Learned estimates of DFT results for known or invented materials (not simulated directly).

[ML-r²SCAN+rVV10] LiZrON (Cmcm): conduction-band effective mass = 0.6 m_0
[ML-r²SCAN+rVV10] amorphous Sn43In43W14 oxide (remark: a learned potential made the glass): Young's modulus (Y) = 105 GPa
[ML-r²SCAN and r²SCAN+rVV10] Sr2MgAs2 (Ibam): static dielectric constant = 16
[ML-r²SCAN+rVV10] CrP4O12 (P21), interchange of one P atom and one Cr atom, charge: 0: ΔE for site exchange of a nearby atom pair = 1.9 eV